All values below are estimates from a machine-learned model of what the named method would give, not calculations or measurements. Some random noise has been added.

With ML-estimated r2SCAN, the dopant segregation energy (positive if the dopant prefers the semiconductor interior to every interface site) for one Au atom in an interstitial position at the SiGe(001) face beneath a layer of Mo2C (ζ-Fe2N type) (remark: an idealized interface) is -2.6 eV.
ML-estimated r2SCAN+rVV10 predicts the relaxed separation energy per unit area for an interface holding an amount of C equivalent to 1.40 ML between Pb(111) and ruthenium diboride-type RuB2(110) (remark: this method has passed no lab check, and failed one on pairs that react) to be 0.8 J/m².
Going by ML-estimated HSE06, the pair binding strength (energy by which the neutral pair lies below its separate neutral constituents) for H at an interstitial site paired with substitutional In on the Ge site at nearest-neighbour distance in Ge should be 1.51 eV.
ML-estimated r2SCAN+rVV10 puts the film-substrate work of separation (including relaxation, with the impurity remaining on the surface where it is more stable) for the interface between Mg(0001) and ζ-Fe2N-type Mo2C(111) containing C at 13.3 atoms per nm² (remark: this method has passed no lab check, and failed one on pairs that react) at 2.5 J/m2.
ML-estimated r2SCAN relaxed separation energy per unit area for Ru(0001)/PbO(001) (litharge structure) with 12.6 S atoms per square nanometre between film and substrate (remark: not checked against measurements): 0.05 J/m².
ML-estimated HSE06 predicts the pairwise binding energy for a defect pair in HfZrO4 (Pc) with Br substituting for O next to a vacancy on the O sublattice (remark: all defects neutral) to be 0.7 eV.
The ML-estimated r2SCAN functional places the interface segregation energy (lowest-energy interface site minus semiconductor bulk site) for one Zn atom in an interstitial position at the interface that Si(001) forms with Ni5Ga3 (remark: an idealized interface) at -1.5 eV.
ML-estimated r2SCAN puts the segregation energy (final minus initial energy as the dopant leaves the semiconductor interior for the best interface site) for YIn3 on Si(001) with Zn on the Si sublattice at the interface (remark: an idealized interface) at about -1.6 eV.
With exchange and correlation described by ML-estimated HSE06, the binding energy (separated minus paired, all defects neutral) for the B interstitial immediately neighbouring the O interstitial in SiGe, ordered as zinc blende (the real alloy is random) is 1.9 eV.
For In substituting for Ge paired with the H_Ge substitutional defect at nearest-neighbour distance in SiGe, ordered as zinc blende (the real alloy is random), the pairing energy (isolated neutral defects minus neutral pair, positive if bound) at the ML-estimated HSE06 level of theory is 0.9 eV.
For one Mo atom in an interstitial position located at the Si(111)/VCoSi boundary (remark: an idealized interface), the ML-estimated r2SCAN segregation energy (dopant energy at the best interface site minus that inside the semiconductor) is -2.04 eV.
Using ML-estimated r2SCAN, we find that the segregation energy (minimum dopant energy over interface sites minus its energy within the semiconductor) for Ag3Sn (relaxed from COD 9011118) on Si(001) with the S_Si substitutional defect at the interface (remark: an idealized interface) is -2.3 eV.
Next is a complex of one As atom in place of a host Ga atom and an interstitial Ag atom at nearest-neighbour separation in β-Ga2O3, where ML-estimated HSE06 puts the binding energy (energy released when two neutral defects form a neutral pair) at -0.04 eV.
